Rough figures, taken from calculations and perturbed at random

[approximate HSE06 hybrid DFT] monoclinic hafnium dioxide, titanium incorporated on the hafnium sublattice neighboring an oxygen interstitial (Ti_{Hf}–O_{i}): (0/-2) thermodynamic transition level above the valence band edge = 2.96 eV